Estimates, from a fitted model

For each compound: ML-estimated bandgap [eV]; ML-estimated melting point [K]; ML-estimated formation enthalpy per atom [eV per atom]; ML-estimated hardness [GPa]; ML-estimated thermal conductivity λ [W/(cm K)]
H9OsC4Br2, 3.18, 440, -0.17, 1.38, 0.0207
Bi0.48Sb1.52Se3, 0.93, 900, -0.26, 0.84, 0.0065
Ba3Al0.12B2.88NO10, 3.99, 1300, -2.71, 3.65, 0.0188
Sn0.85Ge0.15Bi6Te10, 0.19, 830, -0.20, 0.76, 0.0083
MnAsS, 1.18, 1200, -0.60, 3.38, 0.0462
Ga0.2Al6.8C3N3, 1.83, 2100, -0.82, 12.5, 0.152
TiS1.9Te0.1, 0.42, 1400, -1.41, 1.71, 0.0313
Ba4CN4, 1.90, 1200, -0.82, 2.64, 0.0137